Surrogate-model predictions

* HfO2 (Pca21, No. 29), B-Si pair (B_Hf–Si_Hf): surrogate hybrid DFT (HSE06) complex binding energy for (B_Hf-Si_Hf)^{•} from B_Hf^{×} + Si_Hf^{•} (positive if bound) 1.04 eV